Estimated by a model fitted to DFT

When P63/mmc Ru(10-11) on Fm-3m HfB12(111) is calculated with ML-predicted r2SCAN+rVV10, the work of separation is 6 J/m².
We ran ML-predicted r2SCAN+rVV10 on Nb$_5$Ge$_3$(110)/V$_3$Sn(110) and found that its work of separation is 5 J/m².
We ran ML-predicted r2SCAN+rVV10 on orthorhombic BiVO$_4$(010)/NaF(100) and found that its work of separation is 0.3 J/m².
When BaNb$_7$O$_9$(001)/Au(100) is calculated with ML-predicted r2SCAN+rVV10, the work of separation is 1.5 J/m².
We ran ML-predicted r2SCAN+rVV10 on Cu2ZnGeS4(001) [I-42m] on top of RbAlF4(001) [P4/mbm] and found that its work of separation is 0.2 J/m².
When VRh$_3$(111)/Sr$_2$Si(100) is calculated with ML-predicted r2SCAN+rVV10 (remark: this method failed a lab check: work of separation), the work of separation is 1.5 J/m².
When NbB$_2$(0001)/RuAl(111) is calculated with ML-predicted r2SCAN+rVV10, the work of separation is 5.2 J/m².
When P-62m Pt2Ge(10-10) on I-42d ZnSnP2(110) is calculated with ML-predicted r2SCAN+rVV10 (remark: this method failed a lab check: work of separation), the work of separation is 2 J/m².